# A fitted model's guesses for known or invented materials

ML-HSE06 + spin-orbit coupling run on Zn₀.₁₂₅Mg₀.₈₇₅S₀.₈₇₅Te₀.₁₂₅/In₀.₁₂₅Ga₀.₈₇₅As₀.₇₅P₀.₂₅ heterojunction, (001) orientation, at the in-plane lattice constant of GaAs (remark: this method failed a lab check) finished: valence band offset ΔEv (positive if lower in In₀.₁₂₅Ga₀.₈₇₅As₀.₇₅P₀.₂₅) = -1.45 eV
ML-HSE06 + spin-orbit coupling run on InP/In0.1875Al0.8125As0.3125P0.6875 on In0.375Al0.625As(001) (remark: this method failed a lab check) finished: valence band offset ΔEv (positive if lower in In₀.₁₈₇₅Al₀.₈₁₂₅As₀.₃₁₂₅P₀.₆₈₇₅) = 0.11 eV